Machine-learning estimates, not calculations

| Formula | Functional | Remark | Work of separation [J/m²] |
|---|---|---|---|
| NiB(111) on HoMg(100) | ML-r²SCAN+rVV10 | - | 3.36 |
| Fd-3m NdMg2(111) on Fm-3m Ag(111) | ML-r²SCAN+rVV10 | - | 1.94 |
| CoSn2(100) on Sn(110) | ML-r²SCAN+rVV10 | - | 1.28 |
| Ag2ZnSiS4(010) on Rb2P3(111) | ML-r²SCAN+rVV10 | - | 0.52 |
| Bi2Ru2O7(111) on K(100) | ML-r²SCAN+rVV10 | - | 1.77 |
| Pnma LaScO3(001) on C2/m Gd3BiO3(100) | ML-r²SCAN+rVV10 | - | 1.79 |
| RuB2(001) on Sc2C(10-10) | ML-r²SCAN+rVV10 | - | 3.46 |
| hexagonal NbN(10-10) on CoSi(110) | ML-r²SCAN+rVV10 | - | 2.53 |
| P63/mmc PtSn(10-10) on P-3m1 CaMg2As2(10-11) | ML-r²SCAN+rVV10 | this method failed a lab check: work of separation | 0.96 |
| HoMg(100) on LiI(100) | ML-r²SCAN+rVV10 | this method failed a lab check: work of separation | 0.58 |
| TiSi-terminated Ti5Si3(0001) (Mn5Si3 structure)/La(001) interface | ML-r²SCAN+rVV10 | this method has passed no lab check, and failed one on pairs that react | 2.57 |
| NiGe(210) (MnP structure)/La(111) interface | ML-r²SCAN+rVV10 | this method has passed no lab check, and failed one on pairs that react | 2.95 |
| TiGe2(001) on ScPd3(111) | ML-r²SCAN+rVV10 | - | 3.24 |
| PrB6(111) on Au(111) | ML-r²SCAN+rVV10 | - | 1.88 |
| Nb3B4(001) on TmAu(100) | ML-r²SCAN+rVV10 | - | 3.39 |
| TiH2(101) on wurtzite CuI(10-10) | ML-r²SCAN+rVV10 | this method failed a lab check: work of separation | 0.61 |
| Fd-3m ZrMo2(100) on P-1 HfZrO4(001) [baddeleyite (001)] | ML-r²SCAN+rVV10 | this method failed a lab check: work of separation | 2.7 |
| ScSi(010) on Th2N2Te(103) | ML-r²SCAN+rVV10 | this method failed a lab check: work of separation | 1.3 |
| Nb3B2(100) on Cu2ZnSiS4(110) | ML-r²SCAN+rVV10 | this method failed a lab check: work of separation | 2.54 |
| TaSb2(001) on cubic ZnS(110) | ML-r²SCAN+rVV10 | this method failed a lab check: work of separation | 1.61 |
| P213 CoSi(111) on P-3m1 ZrTe2(0001) | ML-r²SCAN+rVV10 | - | 1.3 |
| Fm-3m YH2(111) on P63/mmc La(0001) | ML-r²SCAN+rVV10 | - | 1.75 |
| TmTl(110) on AlInN2(100) [wurtzite (11-20)] | ML-r²SCAN+rVV10 | this method failed a lab check: work of separation | 2.26 |
| Pm-3m FeNi3(100) on Fm-3m NbN(100) | ML-r²SCAN+rVV10 | - | 3 |